Estimates, from a fitted model

For each compound: ML-estimated formation enthalpy [eV/at.]; ML-estimated volume modulus [GPa]; ML-estimated thermal conductivity k [W/(m K)]; ML-estimated melting point T_m [K]
Li0.1Mg0.9Te = -1.07, 37.0, 3.26, 1301
KGa7 = -0.13, 46.9, 18.1, 608
Al2Sn3F12 = -3.01, 23.6, 1.55, 667
Ge3Pt8 = -0.39, 224, 1.90, 1375
CeGe3O8 = -2.37, 127, 5.1, 1452
MgMn2 = 0.00, 84, 10.8, 1362
Dy2Pd2O7 (Fd-3m) = -2.15, 208, 4.95, 1938
Pr6Ge6MoO23 = -2.78, 127, 2.33, 1787
Ba2CaZnAl2F14 = -3.86, 61, 1.45, 1104
Ga1.2Sb0.8O4 = -1.96, 218, 30.8, 1734
LaAlMn4 = -0.18, 77, 3.25, 1333
SmNaNb3FeO11 = -2.82, 157, 1.75, 1580
Sr2Si2.939Ge0.01 = -0.46, 51, 4.09, 1448
Mn2Al11Co6 = -0.41, 147, 16.8, 1454
CuTl2Hg2Cl8 = -0.91, 19.2, 0.452, 551
BaMo2WO9 = -2.34, 64, 2.02, 1335